Q: What does ML-r²SCAN give for V4As3 (space group #12)?
A: The compression modulus is 103 GPa.

Task: estimate the ML-r2SCAN+rVV10 with HSE06 band edges result for GaAs (111)A (F-43m) covered by Ca3BiN (100) (Pm-3m), lattice match 3.
Answer: barrier height for holes going from Ca3BiN to GaAs 0.66 eV

Q: What does ML-r²SCAN give for BaTlSc6Ti2Os6Si2 (space group P1)?
A: The electron-phonon resistivity at 300 K is 78 μΩ·cm.

Task: estimate the ML-r2SCAN+rVV10 with HSE06 band edges result for AgScSe2 (10-10) (P-3m1) covered by MgF2 (100) (P4_2/mnm).
Answer: barrier height for holes going from MgF2 to AgScSe2 -6.15 eV

Q: What does ML-r2SCAN+rVV10 give for amorphous Ge47P13Se11Te29 (remark: a learned potential made the glass)?
A: The Young's modulus is 34.5 GPa.

Q: What does ML-r²SCAN give for the YCoC (012) surface (space group #47)?
A: The work function φ is 3.15 eV.

Task: estimate the ML-r²SCAN result for the (110) surface of InN (space group C2/m).
Answer: work function φ 4.71 eV

Task: estimate the ML-HSE06 + spin-orbit coupling result for the interface of CdSe1−xTex (x = 0.9375) with HgxCd1−xTe (x = 0.125), strained to CdSe0.375Te0.625 (001) (remark: this method failed a lab check).
Answer: barrier height for holes going from CdSe0.0625Te0.9375 to Hg0.125Cd0.875Te -0.11 eV

Q: What does ML-r2SCAN+rVV10 with HSE06 band edges give for GaN (100) (F-43m) covered by CuI (110) (F-43m), lattice match 2?
A: The barrier height for holes going from CuI to GaN is 1.60 eV.

Q: What does an ML model of a learned potential give for amorphous SiO2-Y2O3-MgO (17.6 mol% Y2O3 and 17.6 mol% MgO, balance SiO2)?
A: The density (d) is 3.33 g/cm3.

Q: What does ML-HSE06 + spin-orbit coupling give for the interface of In0.3125Al0.6875As0.1875P0.8125 with Al0.1875Ga0.8125As0.875P0.125, strained to GaAs (001) (remark: this method failed a lab check)?
A: The barrier height for holes going from In0.3125Al0.6875As0.1875P0.8125 to Al0.1875Ga0.8125As0.875P0.125 is -0.58 eV.

Task: estimate the ML-r2SCAN+rVV10 with HSE06 band edges result for a Pd2Si (11-21) (P-62m)/Zn2SnO4 (001) (Imma) [spinel (100)] Schottky contact (remark: this method failed a lab check).
Answer: n-type barrier height 0.30 eV

Q: What does ML-HSE06 give for SrTeSe2 (space group Aea2)?
A: The high-frequency dielectric constant ε∞ is 9.6.

Q: What does ML-r²SCAN give for ScYFe2 (space group #225)?
A: The plasma frequency is 4.01 eV.

Task: estimate the ML-r2SCAN+rVV10 result for ZnSiAs2 (110) (I-42d)/Ca3SnO (100) (Pm-3m) (remark: this method failed a lab check).
Answer: work of separation 1.09 J m-2

Task: estimate the ML-r²SCAN result for Sc3In5GeO14 (space group #143).
Answer: high-frequency dielectric constant ε∞ 4.37